Wherever a method is named below, the value is a machine-learned estimate of what it would give, not a calculation or measurement. Some random noise has been added.

For the Pt(111)/tetragonal zirconia-type HfO2(101) interface with a sheet density of 4.5e14 F atoms per cm² (remark: this method failed a lab check: a work of adhesion's change between two substrates), the ML-r2SCAN+rVV10 work of separation (relaxed, with the impurity staying on whichever surface gives the lower energy) is 1.70 J/m².
In the case of the Pb(001)/Si-ended Mo3Si(110) (A15 structure) stack with 1.2e15 atoms/cm² of C between the layers (remark: this method has passed no lab check, and failed one on pairs that react), the relaxed film-substrate work of separation from ML-r2SCAN+rVV10 is 0.7 J/m2.
For the best-site segregation energy for a single B atom replacing Si at the interface between LaB6 and Si(111) (remark: an idealized interface), the ML-r2SCAN value is about -0.50 eV.
Our ML-HSE06 estimate of the defect-pair binding energy (all species neutral, positive for attraction) for substitutional Mo on the Hf site with interstitial Na as its nearest neighbour in monoclinic HfO2 is 4.5 eV.
Checked the ML-HSE06 defect binding energy (pair and separate parts all uncharged, positive means bound) for a vacancy left by a missing Ge atom paired with a single O interstitial at nearest-neighbour distance in rutile GeO2 and got about 4.17 eV.
